Surrogate-model predictions

We ran surrogate r²SCAN+rVV10 on the trigonal PdTe2 (0001)/cubic GaAs (110) interface (remark: this method failed a lab check: work of separation) and found that its work of separation is 0.36 J/m².

We ran surrogate r²SCAN+rVV10 on TiSi-terminated Ti5Si3 (10−11) with a Cu3Au (111) overlayer (remark: this method has passed no lab check, and failed one on pairs that react) and found that its work of separation is 3.15 J/m².

We ran surrogate r²SCAN+rVV10 on the cubic Cr (100)/orthorhombic InPO4 (011) interface (remark: this method failed a lab check: work of separation) and found that its work of separation is 1.99 J/m².

When the hexagonal WC (10-10)/hexagonal NiSb (10-10) interface is calculated with surrogate r²SCAN+rVV10, the work of separation is 1.41 J/m².

We ran surrogate r²SCAN+rVV10 on the hexagonal Nb3Te4 (10-10)/orthorhombic YAlO3 (001) interface (remark: this method failed a lab check: work of separation) and found that its work of separation is 1.08 J/m².

When rutile-structured GeO2 (110) with a Ta (110) overlayer is calculated with surrogate r²SCAN+rVV10 (remark: this method failed a lab check: a work of adhesion's change between two substrates), the work of separation is 2.54 J/m².

When R-3m HgIn(10-14) on P-62m CaAgAs(0001) is calculated with surrogate r²SCAN+rVV10 (remark: this method failed a lab check: work of separation), the work of separation is 1.2 J/m².

We ran surrogate r²SCAN+rVV10 on the cubic TiN (100)/orthorhombic SiSe2 (010) interface (remark: this method failed a lab check: work of separation) and found that its work of separation is 0.49 J/m².

We ran surrogate r²SCAN+rVV10 on Fm-3m Rh2P(111) on P63/mmc Ta2GaC(0001) and found that its work of separation is 4.45 J/m².

We ran surrogate r²SCAN+rVV10 on the tetragonal CuAu (101)/tetragonal NbIr (101) interface and found that its work of separation is 3.41 J/m².

When the cubic Ag (100)/tetragonal MgGeP2 (101) interface is calculated with surrogate r²SCAN+rVV10 (remark: this method failed a lab check: work of separation), the work of separation is 1.28 J/m².

We ran surrogate r²SCAN+rVV10 on the tetragonal TaNi2 (001)/cubic Ag (110) interface and found that its work of separation is 2.86 J/m².